These calculated values have been blurred a little, so none is exact

* HfO2 (Pca21), Sc on Hf's site next to Si on Hf's site: approximate HSE06 ε(−/2−) − E_v 5.29 eV